Surrogate-model predictions

We ran ML-predicted HSE06 on a single Mo atom replacing Hf and substitutional As on the O site on neighbouring sites in monoclinic HfO2 (remark: shallow levels aren't counted) and found that its +3/+1 level, VBM-referenced is 1.66 eV. We ran ML-predicted HSE06 on Ag on C's site next to N on C's site in 4H-SiC and found that its defect-pair binding energy for Ag_C(0) + N_C(+1) → Ag_C–N_C(+1) is 0.61 eV.